Estimates from a network trained on simulations for real and hypothetical materials

At the ML-r²SCAN level, Y7Al12Cu12Rh4 (space group Cmmm) shows a reflectance at a wavelength of 550 nm of 51.7 %.
At the ML-r²SCAN level, MgIn2N (magnesium indium nitride) (space group P-4, #81) shows a reflectance at a wavelength of 550 nm of 54.4 %.
According to ML-r²SCAN, intermetallic YSc2Ag (space group Immm, #71) has a reflectance at a wavelength of 550 nm of 51.3 %.
At the ML-r²SCAN level, intermetallic TbScAgGa3 (space group P3m1, #156) shows a reflectance at a wavelength of 550 nm of 57.5 %.
At the ML-r²SCAN level, Dy5Co2B6 (dysprosium cobalt boride) (space group R-3m, #166) shows a reflectance at a wavelength of 550 nm of 49.8 %.
According to ML-r²SCAN, Ti24Ga9Pd4Au4 (space group P6mm) has a reflectance at a wavelength of 550 nm of 54.6 %.
At the ML-r²SCAN level, intermetallic Sr3Ag2Al4 (space group C2/m, #12) shows a reflectance at a wavelength of 550 nm of 58.3 %.
According to ML-r²SCAN, HfCu4Ge2 (hafnium copper germanide) (space group P4_2/mnm, #136) has a reflectance at a wavelength of 550 nm of 49.6 %.